Machine-learning estimates, not calculations

| Crystal | Functional | Remark | Work of separation [J/m²] |
|---|---|---|---|
| P4/mmm CoPt(001) on I4/mmm Pr₂O₂Te(101) | ML-predicted r2SCAN+rVV10 | this method failed a lab check: work of separation | 1.7 |
| Fm-3m Th(100) on P-31c Ti₆O(0001) | ML-predicted r2SCAN+rVV10 | - | 3 |
| film of Sr(001) on N-terminated TaN(0001) (tungsten carbide type) | ML-predicted r2SCAN+rVV10 | this method has passed no lab check, and failed one on pairs that react | 3.4 |
| Pa-3 PdSb₂(111) on Pnma PbBr₂(001) | ML-predicted r2SCAN+rVV10 | this method failed a lab check: work of separation | 0.8 |